Surrogate-model predictions for materials that may not exist (not first-principles results)

When R-3m LaSb5O12(10-11) on a C2/m Y2Si2O7(110) substrate is calculated with ML-r2SCAN+rVV10 with HSE06 band edges, the valence offset (film less substrate) is 0.2 eV. When P-3c1 Mg4Nb2O9(0001) on a P6_3mc ZnO(10-10) substrate is calculated with ML-r2SCAN+rVV10 with HSE06 band edges, the valence offset (film less substrate) is -1.1 eV. We ran ML-r2SCAN+rVV10 with HSE06 band edges on P-3m1 ZrSe2(0001) on F-43m GaAs(110) and found that its valence offset (film less substrate) is -0.5 eV. When Cmc2_1 HfGeTe4(010) on an I-42m Cu2CdSnS4(001) substrate is calculated with ML-r2SCAN+rVV10 with HSE06 band edges, the valence offset (film less substrate) is 0.4 eV. We ran ML-r2SCAN+rVV10 with HSE06 band edges on I4/mmm Ca2ZnN2(001) on a P-4m2 InGaSb2(001) [zincblende (100)] substrate and found that its valence offset (film less substrate) is -0.6 eV. We ran ML-r2SCAN+rVV10 with HSE06 band edges on P-4m2 CdZnTe2(100) [zincblende (110)] on a Pm-3m SrZrO3(100) substrate and found that its valence offset (film less substrate) is 2.1 eV. When P21/m V2O5(001) on F-43m CuI(100) is calculated with ML-r2SCAN+rVV10 with HSE06 band edges, the valence offset (film less substrate) is -2.1 eV. When I-42d ZnGeP2(110) on a P-4m2 AlInP2(100) [zincblende (110)] substrate, fit 2 is calculated with ML-r2SCAN+rVV10 with HSE06 band edges, the valence offset (film less substrate) is 0.3 eV. We ran ML-r2SCAN+rVV10 with HSE06 band edges on P4/nmm PbClF(001) on a P2_1/c Ba3As14(010) substrate and found that its valence offset (film less substrate) is -2.5 eV. We ran ML-r2SCAN+rVV10 with HSE06 band edges on R-3m RbLaO2(0001) on Cmc21 Sr2Nb2O7(010) and found that its valence offset (film less substrate) is 3.1 eV. When Fm-3m SrF2(110) on Fddd Ag2SO4(011) is calculated with ML-r2SCAN+rVV10 with HSE06 band edges, the valence offset (film less substrate) is -3.1 eV. We ran ML-r2SCAN+rVV10 with HSE06 band edges on Fd-3m MgRh2O4(110) on an I-42d SiO2(110) substrate and found that its valence offset (film less substrate) is 2.9 eV.